Estimates, from a fitted model

Columns: ML-estimated band gap [electronvolts]; ML-estimated high-frequency dielectric constant; ML-estimated formation enthalpy [eV/atom]; ML-estimated volume modulus [gigapascals]
K10S17Si4Zn4 is 3.9, 3.71, -1.30, 25
Ba3Fe1.96Co0.04O5 is 1.5, 4.51, -2.39, 80
Ce0.6Ho0.4VO4 is 2.2, 3.96, -3.17, 130
Na2Zr0.06In2Ge0.94S6 is 3.1, 4.37, -0.92, 24
P2S8Sr3 is 3.5, 4.63, -1.45, 38
As4In2Zn3 is 0.79, 13.9, -0.25, 60
In0.2Ga0.8AgS2 is 2.5, 5.7, -0.61, 62
Rb2PdBr4 (rubidium tetrabromopalladate) is 1.8, 2.86, -1.41, 12
Sm1.2Nd0.8SnS5 is 1.5, 8.5, -1.69, 80
AgFeO8W2 is 2.2, 5.2, -1.86, 130
Ga6Te8La2Pb (P3121) is 0.9, 11.1, -0.82, 38
Sn0.29Ge0.71Se is 1.0, 15.4, -0.34, 35
Si0.92Sn0.08S2 is 3.3, 4.46, -0.80, 19
Ga2Ge2Se3Te2 (R-3m, rhombohedral) is 1.2, 10.3, -0.45, 35
Ba0.15Zn2.85As2 is 0.78, 13.5, -0.34, 61
CdMoO6S is 3.9, 3.64, -1.63, 41
BeMg3P4Sn is 1.4, 8.8, -0.54, 62
O3PrZr is 1.9, 4.93, -3.66, 160
BPb5.25Pr0.75BrO7 is 2.8, 5.01, -1.75, 45
Ba2Nb6O21Pd4 is 1.8, 5.8, -2.43, 120
BI is 3.6, 4.68, -0.02, 18
AlHRb2S3 is 4.2, 3.28, -1.27, 17
CoNa3O7Si2 is 3.5, 2.56, -2.49, 76
Cd0.75Cu0.25I2 is 2.7, 4.74, -0.59, 17